formula & space group & functional & cohesive energy E$_c$ [eV/atom] \\
\hline
Hf$_3$TaN$_2$ & Cmcm & ML-r²SCAN & 7.39 \\